Estimated by a model fitted to DFT

monoclinic Y₂Si₂O₇ (010) covered by trigonal La₂O₂S (0001) by ML-estimated r²SCAN+rVV10 → W_sep 1.23 J/m2
tetragonal Ba₄As₂O (101) covered by hexagonal MoN (101̄1) by ML-estimated r²SCAN+rVV10 (remark: this method failed a lab check: work of separation) → W_sep 1.28 J/m2
Pnma Co2Si(001) on C2/m CoGe(100) by ML-estimated r²SCAN+rVV10 → W_sep 4.69 J/m2
B2 VTc (111) covered by cubic YMg (110) by ML-estimated r²SCAN+rVV10 → W_sep 3.3 J/m2
tetragonal Sr₄P₂O (110) covered by tetragonal ZnF₂ (110) by ML-estimated r²SCAN+rVV10 → W_sep 0.79 J/m2
pyroxene-type BiGaO₃ (010) covered by L12 CuAu₃ (111) by ML-estimated r²SCAN+rVV10 (remark: this method failed a lab check: work of separation) → W_sep 0.54 J/m2
anti-Ruddlesden-Popper Ca₄P₂O (001) covered by NaCl-type HoS (100) by ML-estimated r²SCAN+rVV10 (remark: this method failed a lab check: work of separation) → W_sep 0.86 J/m2
hexagonal VP (101̄0) covered by hexagonal LaGa₂ (101̄2) by ML-estimated r²SCAN+rVV10 → W_sep 1.82 J/m2
cubic Ir (100) covered by trigonal TiTe₂ (0001) by ML-estimated r²SCAN+rVV10 → W_sep 1.89 J/m2
Pnma LaGaO3(001) on P4mm BaTiO3(110) by ML-estimated r²SCAN+rVV10 → W_sep 2.93 J/m2
P41212 Ti5Si4(100) on C2/m SrBi2O4(100) by ML-estimated r²SCAN+rVV10 (remark: this method failed a lab check: work of separation) → W_sep 1.25 J/m2
hexagonal YGa₂ (112̄0) covered by tetragonal HfSiS (001) by ML-estimated r²SCAN+rVV10 → W_sep 0.75 J/m2
cubic ZnSe (110) covered by cubic Ge (111) by ML-estimated r²SCAN+rVV10 → W_sep 0.86 J/m2
hexagonal Be (0001) covered by cubic LaS (100) by ML-estimated r²SCAN+rVV10 → W_sep 1.84 J/m2
orthorhombic SrCaSn (100) covered by tetragonal Ti₅Se₄ (100) by ML-estimated r²SCAN+rVV10 (remark: this method failed a lab check: work of separation) → W_sep 0.97 J/m2
cubic SrS (100) covered by rhombohedral Ca₂AsI (101̄4) by ML-estimated r²SCAN+rVV10 → W_sep 0.98 J/m2
Fm-3m YSe(100) on Pnma NdScO3(101) by ML-estimated r²SCAN+rVV10 (remark: this method failed a lab check: work of separation) → W_sep 1.43 J/m2
orthorhombic TlI (010) covered by L10 NbIr (100) by ML-estimated r²SCAN+rVV10 (remark: this method failed a lab check: work of separation) → W_sep 1.31 J/m2
chalcopyrite MgGeP₂ (110) covered by orthorhombic ZrPtGe (100) by ML-estimated r²SCAN+rVV10 (remark: this method failed a lab check: work of separation) → W_sep 2.61 J/m2
rhombohedral Ca₂PI (101̄4) covered by hexagonal LiPd (0001) by ML-estimated r²SCAN+rVV10 (remark: this method failed a lab check: work of separation) → W_sep 1.3 J/m2
perovskite GdGaO₃ (100) covered by cubic Laves phase NdPt₂ (110) by ML-estimated r²SCAN+rVV10 (remark: this method failed a lab check: work of separation) → W_sep 2.14 J/m2
B2 TbMg (111) covered by monoclinic NbTe₂ (201̄) by ML-estimated r²SCAN+rVV10 → W_sep 2 J/m2
Pnma Ni2Ge(001) on Pnma TlAgTe(101) by ML-estimated r²SCAN+rVV10 (remark: this method failed a lab check: work of separation) → W_sep 1.84 J/m2
cubic Cs₂TeCl₆ (110) covered by orthorhombic YAlO₃ (001) by ML-estimated r²SCAN+rVV10 → W_sep 0.45 J/m2
cubic ScN (100) covered by hexagonal Zr (101̄1) by ML-estimated r²SCAN+rVV10 (remark: this method failed a lab check: work of separation) → W_sep 2.54 J/m2
Ni (111)–TaB (111) interface by ML-estimated r²SCAN+rVV10 (remark: this method has passed no lab check, and failed one on pairs that react) → W_sep 4.72 J/m2
hexagonal Ti₃Se₄ (112̄0) covered by rhombohedral Ni₃Se₂ (011̄2) by ML-estimated r²SCAN+rVV10 → W_sep 0.87 J/m2
I41md NbAs(101) on Pnma PdSi(111) by ML-estimated r²SCAN+rVV10 → W_sep 2.92 J/m2
tetragonal NaMgAs (101) covered by CsCl-type ThTe (110) by ML-estimated r²SCAN+rVV10 (remark: this method failed a lab check: work of separation) → W_sep 0.84 J/m2
P63mc ZnO(11-20) on R-3 MnTiO3(01-12) by ML-estimated r²SCAN+rVV10 → W_sep 2.32 J/m2
rhombohedral KYS₂ (0001) covered by monoclinic Ta₂Te₃ (201̄) by ML-estimated r²SCAN+rVV10 (remark: this method failed a lab check: work of separation) → W_sep 0.29 J/m2
hexagonal NiAs (101̄1) covered by hexagonal WN (101̄0) by ML-estimated r²SCAN+rVV10 → W_sep 1.68 J/m2